Learned estimates of DFT results for real and hypothetical materials (not first-principles results).

| crystal | theory | remark | electron barrier [eV] |
|---|---|---|---|
| rhombohedral GeTe (11-20) covered by hexagonal MoN (10-10) | ML-r²SCAN+rVV10 with HSE06 band edges | this method failed a lab check | 0.51 |
| tetragonal BaAu2O4 (110) covered by C15 ScNi2 (100) | ML-r²SCAN+rVV10 with HSE06 band edges | this method failed a lab check | 1.05 |
| cubic GaP (100) covered by cubic NbC (100) | ML-r²SCAN+rVV10 with HSE06 band edges | this method failed a lab check | 1.45 |
| Fm-3m Ca(110) on I-42d ZnGeP2(110) | ML-r²SCAN+rVV10 with HSE06 band edges | this method failed a lab check | 0.83 |
| Nd2S2Se (0001) [R-3m] covered by cubic Fe (100) | ML-r²SCAN+rVV10 with HSE06 band edges | this method failed a lab check; 4f levels left out | 0.32 |
| Im-3m W(110) on I-42d AgInTe2(001), fit 3 | ML-r²SCAN+rVV10 with HSE06 band edges | this method failed a lab check | 0.49 |
| cubic ZnS (110) covered by cubic TiIr3 (100) | ML-r²SCAN+rVV10 with HSE06 band edges | this method failed a lab check | 1.16 |
| Fd-3m Pd13Te3(110) on C2/m Lu2Si2O7(110) | ML-r²SCAN+rVV10 with HSE06 band edges | this method failed a lab check | 2.94 |
| CdSb-type ZnAs (100) covered by hexagonal YB2 (11-20) | ML-r²SCAN+rVV10 with HSE06 band edges | this method failed a lab check | 0.64 |
| Pm-3m ScPd3(100) on Pnma InSbS3(001) | ML-r²SCAN+rVV10 with HSE06 band edges | this method failed a lab check | 0.43 |
| rock-salt MgO (100) covered by fcc Pt (111) | ML-r²SCAN+rVV10 with HSE06 band edges | this method failed a lab check | 4.32 |
| columbite MgNb2O6 (010) covered by cubic YMg (100), lattice match 2 | ML-r²SCAN+rVV10 with HSE06 band edges | this method failed a lab check | 0.62 |
| cubic Cs2PbCl6 (110) covered by orthorhombic Pd3Te2 (010), lattice match 2 | ML-r²SCAN+rVV10 with HSE06 band edges | this method failed a lab check | 0.07 |
| Fm-3m Pd(100) on P-3m1 CaMg2N2(0001) | ML-r²SCAN+rVV10 with HSE06 band edges | this method failed a lab check | 2.51 |
| chalcopyrite-type CuPN2 (101) covered by hexagonal C (0001) | ML-r²SCAN+rVV10 with HSE06 band edges | this method failed a lab check | 2.03 |
| Pm-3m ScAl3(100) on F-43m BeSe(110) | ML-r²SCAN+rVV10 with HSE06 band edges | this method failed a lab check | 1.28 |
| cubic MgAl2O4 (111) covered by hexagonal Ti (0001) | ML-r²SCAN+rVV10 with HSE06 band edges | this method failed a lab check | 1.93 |
| hexagonal GaN (11-20) covered by cubic LaRh2 (110) | ML-r²SCAN+rVV10 with HSE06 band edges | this method failed a lab check | 1.22 |
| monoclinic Cu2SiS3 (010) covered by trigonal Sc2C (0001) | ML-r²SCAN+rVV10 with HSE06 band edges | this method failed a lab check | 1.01 |
| P4/mmm NbIr(100) on Fm-3m SrO(100), fit 2 | ML-r²SCAN+rVV10 with HSE06 band edges | this method failed a lab check | 0.87 |
| trigonal AgScSe2 (10-10) covered by fcc Au (100) | ML-r²SCAN+rVV10 with HSE06 band edges | this method failed a lab check | 0.81 |
| cubic TiPtSn (110) covered by marcasite-type CuSe2 (010) | ML-r²SCAN+rVV10 with HSE06 band edges | this method failed a lab check | 0.73 |
| cubic ZnS (110) covered by β-Ta2N (10-10), lattice match 2 | ML-r²SCAN+rVV10 with HSE06 band edges | this method failed a lab check | 1.13 |
| TiO2 (110) [P42/mnm] covered by hexagonal WC (11-20) | ML-r²SCAN+rVV10 with HSE06 band edges | this method failed a lab check | 0.47 |